Estimates for ideal, clean interfaces

film of Nb(110) on N-terminated ε-TaN-structured TaN(11−21) by ML-predicted r2SCAN+rVV10 (remark: this method has passed no lab check, and failed one on pairs that react) → interfacial work of separation 3.98 J m-2
Fm-3m DyH2(111) on Pm-3m Sc3InN(111) by ML-predicted r2SCAN+rVV10 → interfacial work of separation 2.11 J m-2
P-62m TaN(10-11) on Pm-3m MgAu(111) by ML-predicted r2SCAN+rVV10 → interfacial work of separation 2.16 J m-2
P63/mmc Nb2AlC(0001) on P-421c Pd4Se(001) by ML-predicted r2SCAN+rVV10 → interfacial work of separation 5.1 J m-2
F-43m CdS(110) on Fm-3m K2Te(110) by ML-predicted r2SCAN+rVV10 → interfacial work of separation 0.63 J m-2
film of Pb(111) on ReO3(110) by ML-predicted r2SCAN+rVV10 (remark: this method has passed no lab check, and failed one on pairs that react) → interfacial work of separation 0.52 J m-2
R-3m MoB2(10-11) on I4/mcm Hf2Si(101) by ML-predicted r2SCAN+rVV10 → interfacial work of separation 4.06 J m-2
Pm-3n W(110) on P2_1/m TaSe3(001) by ML-predicted r2SCAN+rVV10 → interfacial work of separation 2.76 J m-2
R-3m B6O(10-11) on Fm-3m PbS(100) by ML-predicted r2SCAN+rVV10 → interfacial work of separation 2.08 J m-2
Pbcn W2C(101) on I4/mmm WSi2(101) by ML-predicted r2SCAN+rVV10 → interfacial work of separation 3.93 J m-2
Fd-3m LiZn(111) on P6_3/mmc Sr(10-10) by ML-predicted r2SCAN+rVV10 → interfacial work of separation 0.96 J m-2
Im-3m W(110) on Pm-3m ScAl3(110) by ML-predicted r2SCAN+rVV10 → interfacial work of separation 3.6 J m-2